Surrogate-model predictions

{"formula": "monoclinic HfO2", "sg": "P21/c", "case": "As_O-Cu_i complex", "xc": "surrogate HSE06", "energy gain upon As_O(+5) + Cu_i(+3) → As_O–Cu_i(+8) [eV]": -1.58}
{"formula": "4H-silicon carbide", "sg": "P63mc, #186", "case": "sulfur-on-carbon substitution complexed with an interstitial vanadium atom", "xc": "ML-estimated HSE06", "complex binding energy (neutral pair from neutral constituents, positive if bound) [eV]": 1.31}
{"formula": "zinc-blende BAs", "case": "N interstitial with charge +3", "xc": "ML-predicted r2SCAN", "migration enthalpy [eV]": 1.64}
{"formula": "wurtzite GaN", "case": "Ag on Ga's site next to a vacancy of N", "xc": "ML-predicted HSE06", "remark": "shallow levels aren't counted", "CBM-referenced depth of ε(+2/+1) [eV]": 3.11}
{"formula": "β-Ga2O3", "case": "Ag on Ga's site next to Fe on Ga's site", "xc": "surrogate HSE06", "complex binding energy, Ag_Ga(+1) + Fe_Ga(0) → Ag_Ga–Fe_Ga(+1) [eV]": 0.37}
{"formula": "fluorite CaF2", "case": "complex of a Be_Ca substitution and indium at a calcium site", "xc": "ML-predicted HSE06", "reaction energy gain for Be_Ca(0) + In_Ca(-1) → Be_Ca–In_Ca(-1) [eV]": 1.05}
{"formula": "HfZrO4", "sg": "Pc", "case": "Y_Hf substitution next to an extra, interstitial F atom, an ordered alloy", "xc": "ML-predicted HSE06", "remark": "shallow levels aren't counted", "E_C − ε(0/-1) [eV]": 4.33}
{"formula": "θ-Al2O3", "case": "single K interstitial as a nearest neighbour of As occupying one O site", "xc": "ML-HSE06", "E_B (neutral) [eV]": 4.22}
{"formula": "baddeleyite (ZrO2)", "case": "Ba_Zr-Ta_Zr pair", "xc": "surrogate HSE06", "binding energy (positive if they attract) (Ba_Zr(0) + Ta_Zr(+1) → Ba_Zr–Ta_Zr(+1)) [eV]": 0.22}
{"formula": "wurtzite BeO", "case": "+4 state of Ge interstitial", "xc": "ML-HSE06", "migration barrier [eV]": 2.65}
{"formula": "crystalline InGaZnO4, with Ga and Zn ordered in rows", "case": "Sr on interstitial sites [+2]", "xc": "surrogate r2SCAN", "migration barrier [eV]": 1.27}
{"formula": "fluorite-type NiSi2", "case": "Mn_Si + V_Si complex", "xc": "ML-predicted r2SCAN", "migration enthalpy [eV]": 1.91}